Surrogate-model predictions for known or invented materials:

Li₂Mg₂W₃SeO₁₄ (P1̄); ML-r²SCAN; static ε_r 13.1
In₄Se₂S (Pnnm); ML-r2SCAN and r2SCAN+rVV10; static ε_r 26.0
Li₃Mg₃Si₆O₁₆ (P2₁); ML-r2SCAN+U, with HSE06's ε∞; static ε_r 6.11
NaLi₃(NH₂)₄ (I4̄); ML-r²SCAN; static ε_r 5.73